Estimates, from a fitted model

For each compound: ML-estimated formation energy [eV/atom]; ML-estimated temperature of fusion [K]; ML-estimated highest phonon frequency [cm^-1]; ML-estimated Debye temperature [kelvin]
LiCdAsO4 | -1.77 1305 878 371
tetragonal Ho3Mn (I4/mmm, No. 139) | -0.08 1287 161 189
K3Rb3AuCl9 | -1.75 648 302 157
Na2TiCl6 | -1.93 693 359 211
Rb4LiS16H3Se4 | -0.44 472 1203 180
Co6.23Mo6.77 | -0.03 1708 280 428
Y5Ag3 | -0.26 1208 156 185
cubic TaN0.249C0.747 (Fm-3m, No. 225) | -0.85 3745 632 538
CsHo5O8 | -3.68 2440 658 358
Ba3Na2Er4Sb2S13 | -1.83 1434 342 248
tungsten tetrachloride | -0.94 610 434 163
Yb3Y | -0.06 1081 130 127
Li2TiI6 | -1.07 660 293 134
BeTiO3 | -3.19 1795 908 774
CdSr2 | -0.20 955 113 170
RbHgI3 | -0.88 571 168 100